Machine-learning estimates, not calculations

CuAu3(110) covered by Ta5B6(010) / ML-r²SCAN+rVV10 / work of separation: 3.32 J/m²
P-3m1 PtSe2(0001) on I-42d SiO2(101) / ML-r²SCAN+rVV10 (remark: this method failed a lab check: work of separation) / work of separation: 0.88 J/m²
δ-NbN(100) covered by ScS(100) / ML-r²SCAN+rVV10 / work of separation: 1.04 J/m²
Pnma TiB(001) on Im-3m Ta(110) / ML-r²SCAN+rVV10 / work of separation: 4.89 J/m²
Ni(001) on HfO2(100) (polar orthorhombic hafnia structure) / ML-r²SCAN+rVV10 (remark: this method failed a lab check: a work of adhesion's change between two substrates) / work of separation: 1.79 J/m²
C2/m TaTe2(20-1) on R-3m CaUO4(01-12) / ML-r²SCAN+rVV10 (remark: this method failed a lab check: work of separation) / work of separation: 0.38 J/m²
Nb21S8(110) covered by Ni3Se2(10-11) / ML-r²SCAN+rVV10 / work of separation: 3.2 J/m²
Zr3GeO8(101) covered by tetragonal HfO2(001) / ML-r²SCAN+rVV10 / work of separation: 1.83 J/m²